* Ba1 Bi2 Te4 in #62, at a temperature of 300 K: ML-r²SCAN+rVV10 phonon frequency at which cumulative κ_lat reaches 50% of the total 24.5 1/cm